Machine-learning estimates, not calculations

At the estimated HSE06 level, the C_O-Cu_i pair in theta-Al2O3 [C2/m] (remark: shallow levels aren't counted) shows a ε(+6/+5) − E_V of 0.41 eV.
At the ML-estimated HSE06 level, an extra O atom between lattice sites as a nearest neighbour of Lu substituting for Hf in monoclinic HfO2 [P21/c] (remark: shallow levels aren't counted) shows a E(-1/-3) − E_VBM of 2.7 eV.
According to ML-predicted HSE06, B at a Zn site paired with a La atom occupying a Zn site in sphalerite (ZnS) has a fixed-charge binding energy for B_Zn(-1) + La_Zn(+1) → B_Zn–La_Zn(0) of 0.92 eV.
According to surrogate HSE06, C on the Ge sublattice next to interstitial Cu in rutile GeO2 (remark: shallow levels aren't counted) has a position of the 0/-1 level above the VBM of 3.64 eV.
At the surrogate HSE06 level, the nearest-neighbour pair of the B_Si substitutional defect and one K atom in an interstitial position in hafnon, HfSiO4 (remark: shallow levels aren't counted) shows a (0/-2) level measured from the valence band maximum of 6.76 eV.
At the ML-estimated HSE06 level, interstitial iron beside phosphorus at a germanium site in germanium shows a neutral binding energy of 0.06 eV.
At the ML-HSE06 level, a nearest-neighbor pair of a Ti atom occupying a Ga site and Si in place of one As atom in zinc-blende GaAs (remark: shallow levels aren't counted) shows a ε(0/-1) referenced to the valence band edge of 1.15 eV.
According to estimated HSE06, a nearest-neighbor pair of a Be_i interstitial and copper substituting for boron in bulk hexagonal BN has a binding energy (positive if they attract) (Cu_B(-2) + Be_i(+2) → Cu_B–Be_i(0)) of 4.79 eV.
According to ML-estimated HSE06, a potassium interstitial next to a Zn_i interstitial in wurtzite ZnO has a binding energy (positive if they attract) (K_i(+1) + Zn_i(+2) + 2 e⁻ → K_i–Zn_i(+1)) of -0.39 eV.
At the ML-HSE06 level, Ag in place of one Si atom paired with In on the Si site in diamond cubic Si [Fd-3m] shows a binding energy (positive if they attract) (Ag_Si(+1) + In_Si(0) → Ag_Si–In_Si(+1)) of 1.41 eV.
According to ML-predicted HSE06, the Se-on-O substitution as a nearest neighbour of a single Sc atom replacing Zr in baddeleyite (ZrO2) (remark: shallow levels aren't counted) has a +3/+1 charge-state transition energy above the VBM of 1.19 eV.
According to ML-estimated HSE06, an indium atom occupying a gallium site next to interstitial manganese in zinc-blende GaP (remark: shallow levels aren't counted) has a transition level above valence band (+1/0) of 1.27 eV.
At the surrogate HSE06 level, interstitial Be next to a Co_i interstitial in beta-Ga2O3 (remark: shallow levels aren't counted) shows a charge transition level (+3/+1) below the conduction band minimum of 0.56 eV.
At the ML-predicted HSE06 level, Re substituting for Si with one Cd atom in place of a host C atom as its nearest neighbour in 4H-SiC shows a complex binding energy with E_F at mid-gap of 2.49 eV.
At the estimated HSE06 level, a nearest-neighbor pair of substitutional I on the O sublattice and Ba replacing a Ti atom in anatase TiO2 shows a binding energy (Fermi level at the conduction band's bottom) of 0.56 eV.
At the estimated HSE06 level, one Li atom in an interstitial position and one Hf atom in place of a host Mg atom on neighbouring sites in rock-salt MgO (remark: shallow levels aren't counted) shows a ε(+1/0) above the valence band maximum of 6.29 eV.
According to surrogate HSE06, a nearest-neighbor pair of a V_La vacancy and Ti on the Al site in rhombohedral LaAlO3 [R-3c] (remark: shallow levels aren't counted) has a ε(+1/0) − E_V of 0.37 eV.
According to estimated r2SCAN, Cu migration by the vacancy mechanism in GaN [P63mc] (wurtzite, on Ga's site, paired with a vacancy of Ga, charge -5) has a diffusion barrier of 2.07 eV.
At the ML-predicted HSE06 level, Sc substituting for Hf immediately neighbouring substitutional Cd on the Zr site in HfZrO4 [Pc] (an ordered alloy) shows a pair binding energy (Cd_Zr(-2) + Sc_Hf(-1) → Cd_Zr–Sc_Hf(-3)) of -0.22 eV.
At the estimated HSE06 level, Ca on Y's site next to interstitial F in cubic Y2O3 shows a complex binding energy for total charge -1 of 0.29 eV.
At the ML-HSE06 level, the nearest-neighbour pair of Cl substituting for N and interstitial Ni in sinoite (Si2N2O) (remark: shallow levels aren't counted) shows a thermodynamic charge transition level (+3/+2) from the valence band of 0.54 eV.
According to ML-predicted HSE06, the nearest-neighbour pair of Ga substituting for Si and the H_i defect in α-quartz SiO2 has a binding energy (positive if they attract) (Fermi level at mid-gap) of 1.81 eV.
At the surrogate HSE06 level, I at a Si site beside C in place of one Si atom in zinc-blende SiGe [F-43m] (an ordered alloy) shows an energy released by the reaction C_Si(0) + I_Si(-1) → C_Si–I_Si(-1) of 0.35 eV.
At the ML-HSE06 level, nickel replacing a carbon atom next to a Li_i interstitial in diamond shows a complex binding energy, Ni_C(-2) + Li_i(+1) → Ni_C–Li_i(-1) of 4.16 eV.